Predictions of a model fitted to DFT for real and hypothetical materials:

When D03 LaMg3 (111) on top of L12 NbRh3 (111), fit 3 is calculated with ML-r2SCAN+rVV10, the contact potential is -1.79 eV.
When P4/mmm SrNb4O6(001) on Fm-3m La(100) is calculated with ML-r2SCAN+rVV10, the contact potential is 0.22 eV.
When hexagonal LaZn5 (11-21) on top of fcc aluminum (111) is calculated with ML-r2SCAN+rVV10, the contact potential is -0.15 eV.
We ran ML-r2SCAN+rVV10 on I4/mmm WSi2(001) on Fm-3m LaSb(100) and found that its contact potential is 0.68 eV.
We ran ML-r2SCAN+rVV10 on tetragonal copper dialuminide (211) on top of hexagonal magnesium (10-10) and found that its contact potential is 0.82 eV.
We ran ML-r2SCAN+rVV10 on orthorhombic zirconium digermanide (001) on top of monoclinic molybdenum dioxide (10-1) and found that its contact potential is -0.59 eV.
When rhombohedral trinickel diselenide (10-11) on top of cubic tetrairon nitride (110) is calculated with ML-r2SCAN+rVV10, the contact potential is 0.73 eV.
We ran ML-r2SCAN+rVV10 on tetragonal pentamolybdenum trisilicide (110) on top of cubic scandium trialuminide (110) and found that its contact potential is 0.61 eV.